Rough figures, taken from calculations and perturbed at random.

What does approximate HSE06 (VASP, unrelaxed) give for the electron injection barrier shift of a-Ti0.50Si0.50/Si interface model 5 with B_Si in plane 5 (site 2, 4 Si in the first shell)? about 1.20 eV.
The approximate r2SCAN (Ansatz, on VASP's structure, k points: 4) prediction for the electron injection barrier shift of a-Ni0.50Si0.50/Si interface model 4 with Al_Si in plane 2 (site 3, 4 Si in the first shell) is about 0.18 eV.
With approximate HSE06+SOC, the electron injection barrier shift for B_Si at film site 1 (coordinated by 4 Ti and 3 Si) of the a-Ti0.50(Si,Ge)0.50/Si0.5Ge0.5 contact (sample 4) is about 0.0 eV.
The value we adopt for the approximate r2SCAN (VASP, relaxed) electron injection barrier shift of Al for Si in plane 2 (site 3, with 1 Ti and 4 Si as neighbours) at a contact of amorphous Ti0.62Si0.38 on Si, sample 1 is about 0.11 eV.
When the Ga_Si defect coordinated to 2 Ti and 4 Si at site 3 in plane 2 of Si/a-Ti0.50Si0.50 junction sample 14 is treated with approximate r2SCAN (VASP, unrelaxed, k points: 2), the electron injection barrier shift is 0.20 eV.
Result for the Ga_Si defect coordinated to 3 Co and 4 Si at site 2 in plane 1 of Si/a-Co0.50Si0.50 junction sample 1, approximate r2SCAN (VASP, relaxed) level, electron injection barrier shift: about 0.1 eV.
Approximate r2SCAN (Ansatz, unrelaxed) electron injection barrier shift for the As_Si defect coordinated to 1 Ti and 4 Si at site 2 in plane 2 of Si/a-Ti0.50Si0.50 junction sample 26: -0.3 eV.
Approximate HSE06+SOC electron injection barrier shift for a-Ti0.50Si0.50/Si interface model 3 with Sn_Si in plane 3 (site 1, 4 Si in the first shell): about -0.1 eV.
The electron injection barrier shift obtained with approximate r2SCAN (VASP, relaxed, force limit: 0.01) for a-Ti0.33Si0.67/Si interface model 1 with P_Si in plane 5 (site 1, 4 Si in the first shell) is -1.05 eV.
Entry for a-Ni0.50Si0.50/Si interface model 4 with Sb_Si in plane 4 (site 3, 4 Si in the first shell): approximate HSE06 (VASP, unrelaxed) electron injection barrier shift = about -1.10 eV.
